Estimated by a model fitted to DFT

## BAs (space group F-43m), Si migration by the interstitial mechanism, zinc-blende, charge -2
ML-r²SCAN results
migration barrier: 1.47 eV

## Al2O3 (space group C2/m), migration of the Te_{O}–V_{O} pair, θ-phase, neutral
surrogate r²SCAN results
migration barrier: 4.22 eV

## CaF2 (space group Fm-3m), migration of the Hf_{Ca}–V_{Ca} pair, fluorite-type, -2 charge state
surrogate r²SCAN results
migration barrier: 2.5 eV

## SnO (space group P4/nmm), W_{i} migration, tetragonal, +1 charge state
ML-HSE06 results
migration barrier: 1.34 eV